Estimated by a model fitted to DFT

ML-HSE06 run on 4H-SiC, interstitially diffusing Ti carrying total charge +1 finished: activation energy for migration = 3.08 eV
estimated HSE06 run on Sc2O3 (Ia-3), As_i, q = +5, bixbyite finished: migration barrier = 2.29 eV
surrogate r2SCAN run on Si (Fd-3m), Mn on interstitial sites in the -1 charge state, diamond-cubic finished: migration barrier = 0.72 eV
surrogate r2SCAN run on InGaAs2, interstitially diffusing B [+3], ordered zinc-blende finished: migration energy = 1.16 eV
surrogate HSE06 run on CaF2 (Fm-3m), interstitial Pt diffusion, fluorite-type, charge +2 finished: rate-limiting migration barrier = 2.2 eV
estimated r2SCAN run on ZnS (F-43m), +3 state of La_i, zinc-blende finished: activation energy for migration = 1.31 eV
ML-predicted HSE06 run on TiO2 (I41/amd), interstitially diffusing Lu carrying total charge +3, anatase finished: rate-limiting migration barrier = 1.54 eV
surrogate r2SCAN run on ZrO2 (P42/nmc), interstitial S diffusion, tetragonal, charge -2 finished: kinetic barrier to long-range diffusion = 1.31 eV
estimated r2SCAN run on GaAs (F-43m), vacancy-mediated Li diffusion, zinc-blende, on Ga's site, paired with a vacancy of Ga, charge -5 finished: long-range migration barrier = 1.76 eV
estimated r2SCAN run on rutile SnO2, S(i) in charge state -2 finished: hopping barrier for long-range diffusion = 0.53 eV
estimated HSE06 run on Al2O3, P_Al with a neighbouring V_Al in charge state -1, θ-phase finished: rate-limiting migration barrier = 3.65 eV
surrogate r2SCAN run on GaN, Ba interstitial in charge state +2, wurtzite finished: migration energy = 1.04 eV
ML-estimated r2SCAN run on HfZrO4 (Pc), Si migration by the interstitial mechanism, ordered ferroelectric, charge 0 finished: migration barrier = 1.14 eV
ML-predicted r2SCAN run on SrTiO3 (I4/mcm), As on O moving with a neighbouring V_O [-1], tetragonal finished: migration barrier = 2.38 eV
ML-r2SCAN run on ZnTe (F-43m), migration of interstitial tin, zinc-blende, charge 0 finished: long-range migration barrier = 0.69 eV
estimated r2SCAN run on CdTe (F-43m), F migration by the interstitial mechanism, zinc-blende, charge -1 finished: energy barrier for diffusion (excluding formation) = 0.92 eV
ML-estimated r2SCAN run on zinc-blende BAs, diffusing Be interstitials in the 0 charge state finished: long-range migration barrier = 1.04 eV